Approximate values from a learned model for materials that may not exist

Task: estimate the ML-r2SCAN+rVV10 on a learned potential's paths result for Sr vacancy (V_Sr) diffusion in Sr4SeAs3 in Amm2, No. 38 (ion charge: 2, path: the easiest).
Answer: diffusion energy barrier 1.0 eV

Task: estimate the ML-HSE06 on a learned potential's paths result for N vacancy (V_N) diffusion in B6O3N4 in P-62m, No. 189 (ion charge: 2, path: the easiest).
Answer: diffusion energy barrier 2.5 eV

Task: estimate the ML-r2SCAN on a learned potential's paths result for O migration by the vacancy mechanism in Bi2Ti5O4 in I4/mmm (path: the easiest).
Answer: diffusion energy barrier 1.5 eV

Q: What does ML-r2SCAN+U on a learned potential's paths give for Mo vacancy (V_Mo) diffusion in Zn3MoO6 in Pnma, No. 62 (ion charge: 3, path: the easiest)?
A: The diffusion energy barrier is 2.2 eV.

Task: estimate the ML-r2SCAN on a learned potential's paths result for V migration by the vacancy mechanism in AlHfVO6 in P21/c (charge: 2, path: the easiest).
Answer: diffusion energy barrier 2.6 eV

Q: What does ML-r2SCAN on a learned potential's paths give for Ag interstitial migration in AgBiTe2O8 in C2/m, No. 12 (ion charge: 1, path: the easiest)?
A: The diffusion energy barrier is 0.6 eV.

Q: What does ML-r2SCAN+rVV10 on a learned potential's paths give for Li vacancy (V_Li) diffusion in lithium thiogallate (LiGaS2) in P3m1, No. 156 (ion charge: 3, path: the easiest)?
A: The diffusion energy barrier is 0.5 eV.

Task: estimate the ML-HSE06 on a learned potential's paths result for O vacancy (V_O) diffusion in indium borate (InBO3) in Ibca, No. 73 (ion charge: -2, path: the easiest).
Answer: diffusion energy barrier 1.0 eV